Estimates, from a fitted model

For each compound: ML-estimated Debye temperature θ_D [K]; ML-estimated enthalpy of formation [eV/atom]
BaCu2 is 175 -0.06
Rh2Bi2Ba is 154 -0.52
Ce2PrGe2 is 213 -0.87
CaPtS is 256 -1.37
BaSbPt3 is 170 -0.75
Yb0.6375Ba0.2125Ir4As12 is 301 -0.53
LaSiNi4 is 357 -0.53
Co2LaB2C is 492 -0.44